Estimates for ideal, clean interfaces

hexagonal Os(10-10)/rhombohedral Ti5Al2C3(0001); ML-estimated r²SCAN+rVV10; work of separation: 5.74 J/m²
WO3(010) covered by Co(0001); ML-estimated r²SCAN+rVV10 (remark: this method failed a lab check: a work of adhesion's change between two substrates); work of separation: 1 J/m²